Bi1 O5 Rb1 Sr2 (Immm) was studied in ML-r2SCAN+rVV10 shifted to the HSE06 gap, where its refractive index at 589 nm (along c) equals 2.01.